Rough figures, taken from calculations and perturbed at random.

For the WN/CdS (0001) metal-semiconductor junction (remark: this method failed its lab check), the hole barrier at the approximate r²SCAN with HSE06 band edges level of theory is 1.2 eV.
The entry for a magnesium–titanium defect pair (MgZr–TiZr) in monoclinic zirconia (P2_1/c) records the approximate HSE06 hybrid DFT transition level below conduction band (-2/-3) as about 0.30 eV.
We report the approximate r²SCAN+rVV10 with HSE06 band edges hole barrier for the Bi (01-12)/single-layer ZrS3 junction (remark: this method failed a lab check: a barrier's change between two contacts, against spectra) as 2.55 eV.
As for the Ag host with Pd solute at T = 450 K, the free energy of segregation to grain boundaries with approximate r2SCAN meta-GGA comes out at 0.0 eV.
In approximate r2SCAN meta-GGA, the activation energy of diffusion associated with Si migration by the vacancy mechanism in Ta (Im-3m, bcc, on Ta's site, paired with a vacancy of Ta) is 3.21 eV.
Density functional theory with approximate r²SCAN+rVV10 with HSE06 band edges puts the conduction offset (film less substrate) for Pm-3m K3OI(110) on Pnnm OsP2(010) at about 1.6 eV.
We report the approximate PBE0 transition level above valence band (+2/+1) for Hf on Al's site next to interstitial O in alpha-Al2O3 (R-3c) as 1.21 eV.
Approximate HSE06 hybrid DFT predicts the transition level above valence band (+5/+4) for a calcium–nitrogen defect pair (CaLa–NO) in rhombohedral lanthanum aluminate (R-3c) (remark: Ca_La–N_O(+5) may not be converged) to be about 0.23 eV.
For Pd20Te7 (10-11) deposited on AlN (10-10) (remark: this method failed a lab check: a barrier's change between two metals on one substrate), the electron barrier expected from approximate r²SCAN+rVV10 with HSE06 band edges is 3.1 eV.
Next is a tin–fluorine defect pair (Sn_Si–F_i) in quartz (silica) (P3_221) (remark: Sn_Si–F_i(+1) can rearrange into a lower defect; Sn_Si–F_i can rearrange into a lower defect; the host may rearrange around Sn_Si–F_i(+1)), where approximate PBE0 puts the transition level above valence band (+1/0) at 1.02 eV.
The approximate HSE06 hybrid DFT functional places the binding energy (positive if they attract) (Fermi level at the valence band's top) for a beryllium–phosphorus defect pair (BeGa–PN) in alpha-gallium nitride (remark: Be_Ga–P_N(+5) can rearrange into a lower defect; Be_Ga–P_N(+5) has rearranged away from the named sites; Be_Ga–P_N(+5) may not be converged; Be_Ga–P_N can rearrange into a lower defect) at about 3.68 eV.
Entry for largely disordered CdIr on amorphous Al2O3 with 4.5 O/nm² between them (remark: a learned potential made the glass): approximate r2SCAN meta-GGA unrelaxed work of separation = about 2.20 J/m².
Turning to a niobium–phosphorus defect pair (NbMo–PS) in 2H-molybdenum disulfide (P6_3/mmc), the approximate HSE06 hybrid DFT binding energy (positive if they attract) (between neutral defects) amounts to about -0.10 eV.
With the approximate r2SCAN meta-GGA functional, the transition level above valence band (0/-1) for a zinc–nickel defect pair (Zn_Si–Ni_i) in c-silicon works out to about 0.47 eV.
